compound, functional, remark, ideal work of separation (W_sep) [J/m^2]
Bi(0001) on Ta2Si(101) (CuAl2 structure), ML-r²SCAN+rVV10, this method failed a lab check, 1.7